Surrogate-model predictions

* I4/mcm Cr5B3(001) on I4/mmm WSi2(110): ML-predicted r2SCAN+rVV10 work of interfacial separation 5.51 J/m2
* fcc Ag(110) grown on 413 MAX phase AlTi4N3(0001): ML-predicted r2SCAN+rVV10 work of interfacial separation 2.99 J/m2
* cubic TiRu(100) grown on cubic LaS(100): ML-predicted r2SCAN+rVV10 work of interfacial separation 2.55 J/m2
* P63/mmc Ru(10-11) on P63/mmc Tm(10-10): ML-predicted r2SCAN+rVV10 work of interfacial separation 4.37 J/m2
* bcc Ta(111) grown on cubic CsF(100): ML-predicted r2SCAN+rVV10 (remark: this method failed a lab check: work of separation) work of interfacial separation 1.03 J/m2
* cubic LaNi2(100) grown on hexagonal InN(0001)A: ML-predicted r2SCAN+rVV10 (remark: this method failed a lab check: work of separation) work of interfacial separation 3.18 J/m2
* Cmcm CaPtO3(010) on Cmc21 Ag5SbS4(010): ML-predicted r2SCAN+rVV10 work of interfacial separation 1.02 J/m2
* cubic Si(111) grown on orthorhombic MgTi2O5(001): ML-predicted r2SCAN+rVV10 work of interfacial separation 1.7 J/m2
* cubic GaSb(110) grown on cubic InAs(110): ML-predicted r2SCAN+rVV10 work of interfacial separation 1.4 J/m2
* cubic Ge(100) grown on cubic CsPbBr3(110): ML-predicted r2SCAN+rVV10 work of interfacial separation 0.52 J/m2
* Ruddlesden-Popper Ca3Ti2O7(110) grown on cubic CoAl2O4(111): ML-predicted r2SCAN+rVV10 work of interfacial separation 1.87 J/m2
* tetragonal WSi2(101) grown on hexagonal BN(0001): ML-predicted r2SCAN+rVV10 (remark: this method failed a lab check: work of separation) work of interfacial separation 0.37 J/m2
* tetragonal ZnGeAs2(101) grown on tetragonal ZnCN2(110): ML-predicted r2SCAN+rVV10 work of interfacial separation 0.49 J/m2
* P63/mmc Re(0001) on Immm LiC(101): ML-predicted r2SCAN+rVV10 (remark: this method failed a lab check: work of separation) work of interfacial separation 2.21 J/m2
* tetragonal SrWO4(101) grown on rhombohedral AlF3(01-12): ML-predicted r2SCAN+rVV10 work of interfacial separation 0.37 J/m2
* Pbcn V2C(111) on P6/mmm CoSn(10-10): ML-predicted r2SCAN+rVV10 work of interfacial separation 3.69 J/m2